Estimates from a network trained on simulations for real and hypothetical materials (not simulated directly)

ML-r2SCAN predicts that Ba2Zr3GeO10 (space group F-43m, cubic) has a high-frequency dielectric constant ε∞ (r2SCAN) of 4.32.
ML-r2SCAN+rVV10 gives a (001)-oriented Ni3SnBi surface (space group Pnma, orthorhombic) a surface energy of 1.10 J/m2.
ML-r2SCAN+rVV10 gives the ruthenium aluminide (110)/scandium oxide (110) (bixbyite type) interface (remark: this method failed a lab check) an interface separation energy of 1.38 J/m2.
ML-r2SCAN+rVV10 gives calcium telluride (100) (Fm-3m) on top of NbIr3(100) (Pm-3m) (remark: this method failed a lab check) a work of separation per unit area of 2.07 J/m2.
ML-r2SCAN+rVV10 predicts that monolayer HfS2 on Ni(111) has an ideal work of separation (unrelaxed) of 1.34 J/m2.
ML-r2SCAN gives a (100)-oriented Rb2BeSnS4 surface (space group C2, monoclinic) a valence band maximum below the vacuum level of 5.47 eV.
ML-r2SCAN+rVV10 with HSE06 band edges gives a Dy_Hg center in Ag2HgSnTe2Se2 (space group C2, monoclinic) (at the chemical potential limit most favorable to the defect) (remark: further charges may be stable) a formation energy with the Fermi level at midgap of 1.37 eV.
ML-HSE06 predicts that GeV(BO3)2 (space group R-3, rhombohedral) has an optical permittivity ε_opt of 3.49.
ML-r2SCAN gives amorphous Ga0.65Sc0.19Y0.16OxNy (N/(N+O) = 0.18) (remark: a learned potential made the glass) a formation energy of -2.38 eV atom⁻¹.
an ML model of a learned potential gives amorphous As17S22Sb2Se59 a density (d) of 3.77 g/cm³.
ML-r2SCAN gives Nd3Si2O8Cl (space group Pnma, orthorhombic) (remark: without LO-TO splitting) a highest-frequency Γ mode without LO–TO splitting of 1033 cm-1.
ML-r2SCAN gives Ra3Nb4O13 (space group C2/c, monoclinic) an electron band mass of 5.5 mₑ.